formula  space group  theory  result
Ca2LuTaO6  C2/m  ML-r2SCAN shifted to the HSE06 gap  RI (long-wavelength limit) 1.98
Pd4Ag3Nb2  No. 12  ML-r2SCAN  real part of the dielectric function at 633 nm 4.3